Estimates, from a fitted model

Columns: ML-estimated volume resistivity [μΩ·cm]; ML-estimated room-temperature thermal conductivity [W/(m K)]; ML-estimated atomic volume [Å³]; ML-estimated hardness [GPa]
Fe$_3$InB is 130 9.8 12.04 7.4
CoIrO2 (R-3m) is 9.6 92 10.56 10.4
Eu$_3$Rh$_4$Mg$_{13}$ (Pm$\bar{3}$n) is 56 12.9 22.0 2.76
Ni3Sn3Sb4 is 36.3 22.7 20.8 4.96
Mn10Si3Ge2 is 197 7.1 12.96 7.6
Nb2AsSe2 is 231 6.9 19.66 3.97
Sr$_2$Cu$_6$As$_5$ (I4/mmm) is 30.9 25.1 17.80 2.79
Mg3Mn2Pt18 is 23.6 33.1 14.96 3.36
LaPdSe (P$\bar{6}$2m) is 139 5.9 22.8 3.19
Te$_2$Ir$_{0.9}$Mo$_{0.1}$ is 185 4.46 23.6 2.96
Mo$_5$GeSe$_4$ is 232 2.39 18.98 4.49
Co$_3$GaC is 70 12.2 10.44 7.6
Pt3DySi is 85 10.4 16.96 6.0
Sr(PtAl)2 is 25.2 32.7 19.58 5.4
Ti$_6$Ni$_{16}$Sb$_7$ is 168 4.40 14.49 5.9
Cr$_2$NiO$_2$ is 100 6.5 10.72 6.3
HoAgB$_3$ is 31.9 29.7 11.86 11.7
Ti$_3$Cu$_4$Si$_6$Ag is 49.3 17.6 14.04 7.6
Sr$_2$Re$_2$O$_7$ is 107 5.8 12.77 9.5
Ce$_2$SbN (P4/nmm) is 257 2.25 25.1 5.0
TmCr2Ge2 is 138 5.7 17.03 4.39
SrCu$_2$P$_2$ is 48.4 17.3 17.07 3.35
SnRu is 82 15.1 18.12 6.2
LaGeTe (P4/nmm) is 123 7.4 27.8 3.11